Machine-learning estimates, not calculations

compound	symmetry	case	functional	remark	result
polar orthorhombic HfO2	-	Lu on Hf's site next to interstitial C	ML-estimated HSE06	-	binding energy for Lu_Hf(-1) + C_i(0) → Lu_Hf–C_i(-1) 0.29 eV
3C-SiC	-	Mg(i), q = 0	ML-predicted HSE06	-	migration barrier 1.97 eV
low quartz (SiO2)	-	Al on Si's site next to a vacancy of Si	ML-estimated HSE06	-	binding energy of the -3 complex -0.62 eV
zinc-blende GaAs	-	complex of Cd at a site normally held by Ga and Se substituting for As at nearest-neighbour separation	ML-predicted HSE06	-	complex binding energy with E_F at the conduction band's bottom 0.56 eV
wurtzite ZnO	P63mc	nearest-neighbor pair of Y replacing a Zn atom and Hf replacing a Zn atom	estimated HSE06	shallow levels aren't counted	energy of the +3/+2 transition above the valence band top 2.24 eV
2H-WS2	-	Ta_W-W_i pair	ML-predicted HSE06	-	energy gain upon Ta_W(-1) + W_i(+2) → Ta_W–W_i(+1) 1.34 eV
InGaZnO4	P2/m	Ta_i(+4), ordered crystalline	surrogate r2SCAN	-	energy barrier for diffusion (excluding formation) 1.42 eV
theta-Al2O3	C2/m	V_O vacancy next to a C_i interstitial	estimated HSE06	-	association energy for v_O(+2) + C_i(+1) → v_O–C_i(+3) -0.43 eV
zinc-blende InP	-	F substituting for P beside substitutional Ba on the In sublattice	estimated HSE06	-	binding energy associated with Ba_In(-1) + F_P(+2) → Ba_In–F_P(+1) 1.79 eV
AlN	P63mc	interstitial Co diffusion, wurtzite, charge +3	ML-predicted r2SCAN	-	migration barrier 2.76 eV
wurtzite BeO	P63mc	nearest-neighbor pair of a missing O atom and substitutional Sr on the Be sublattice	ML-predicted HSE06	-	pair binding energy at total charge -4 3.22 eV
alpha-GaN	-	Mo atom occupying a Ga site paired with a Be atom at an interstitial site	ML-estimated HSE06	shallow levels aren't counted	thermodynamic charge transition level (+4/+3) from the valence band 0.66 eV
cubic Y2O3	-	Fe at an Y site paired with an Y vacancy	ML-HSE06	-	energy gain upon Fe_Y(0) + v_Y(-2) → Fe_Y–v_Y(-2) 0.84 eV
LaAlO3	R-3c	Si migration by the interstitial mechanism, rhombohedral, charge +2	ML-estimated r2SCAN	-	migration energy 1.61 eV
HfZrO4	Pc	1NN complex of K at a site normally held by Zr with the Y_Zr substitutional defect, an ordered alloy	ML-predicted HSE06	shallow levels aren't counted	(+2/+1) level measured from the valence band maximum 0.38 eV
hexagonal lanthana	P-3m1	complex formed by an O vacancy and interstitial vanadium	ML-HSE06	shallow levels aren't counted	(3+/2+) triple donor level above the valence band 3.53 eV